Estimated by a model fitted to DFT

Formula; Functional; Remark; Ideal work of separation (W_sep) [J m-2]
Pm-3m TlCl(100) on P4/nmm LaCuOS(001); ML-r2SCAN+rVV10; -; 0.8
P6/mmm NbB2(0001) on P63/mmc Tc(10-11); ML-r2SCAN+rVV10; -; 6
I-4 Ni3P (101)/Im-3m V (110) interface; ML-r2SCAN+rVV10; -; 4.7
P6/mmm YSi2 (10-10)/Im-3m Mo (100) interface; ML-r2SCAN+rVV10; -; 4.5
Pm-3m Ni3Ge(110) on Pbcn V2C(110); ML-r2SCAN+rVV10; -; 5.7
R-3m Bi (0001)/P4/nmm BiOBr (001) interface; ML-r2SCAN+rVV10; this method failed a lab check: work of separation; 0.3
P63/mmc NiAs (10-11)/Fd-3m HfMo2 (100) interface; ML-r2SCAN+rVV10; -; 4
Pnma SrHfO3 (001)/Fm-3m GeTe (110) interface; ML-r2SCAN+rVV10; -; 1.1
I4/mmm NbPd3 (112)/P41212 TeO2 (100) interface; ML-r2SCAN+rVV10; this method failed a lab check: work of separation; 2
Fm-3m CoSi2(110) on P63/mmc LiO(10-10); ML-r2SCAN+rVV10; this method failed a lab check: work of separation; 0.8
Pnma Ni2Si (001)/P63/mmc Hf (10-11) interface; ML-r2SCAN+rVV10; -; 5.2
P63/mmc Sr (0001)/Pnma Ir3Si4 (100) interface; ML-r2SCAN+rVV10; -; 2.3